{"formula": "YCu2Sn2", "sg": "P4/nbm, #125", "xc": "ML-r²SCAN", "imaginary part of the dielectric function at 633 nm": 21.8}
{"formula": "LaTiPd2Zn", "sg": "I-4m2, #119", "xc": "ML-r²SCAN", "imaginary part of the dielectric function at 633 nm": 17.7}
{"formula": "RhZn2", "sg": "Pnma, #62", "xc": "ML-r²SCAN", "imaginary part of the dielectric function at 633 nm": 19.0}
{"formula": "Sr2AuPo2", "sg": "C2/m, #12", "xc": "ML-r²SCAN+rVV10", "imaginary part of the dielectric function at 633 nm": 5.6}
{"formula": "Mo2SbSeS2", "sg": "P3m1, #156", "xc": "ML-r²SCAN+rVV10", "imaginary part of the dielectric function at 633 nm": 11.1}
{"formula": "RhAg2Ga8", "sg": "C2/m, #12", "xc": "ML-r²SCAN", "imaginary part of the dielectric function at 633 nm": 30.7}
{"formula": "Mn2CoPt2", "sg": "Cm, #8", "xc": "ML-r²SCAN", "imaginary part of the dielectric function at 633 nm": 29.2}
{"formula": "Ta5VPt2", "sg": "R32, #155", "xc": "ML-r²SCAN", "imaginary part of the dielectric function at 633 nm": 36.2}
{"formula": "Hf3TiVPt2W4", "sg": "P3m1, #156", "xc": "ML-r²SCAN", "imaginary part of the dielectric function at 633 nm": 28.0}
{"formula": "niobium monotelluride", "sg": "P-6m2, #187", "xc": "ML-r²SCAN+rVV10", "imaginary part of the dielectric function at 633 nm": 14.1}
{"formula": "FeAl6", "sg": "Cmcm, #63", "xc": "ML-r²SCAN", "imaginary part of the dielectric function at 633 nm": 39.8}
{"formula": "Sc6AgAl", "sg": "Fd-3m", "xc": "ML-r²SCAN", "imaginary part of the dielectric function at 633 nm": 13.8}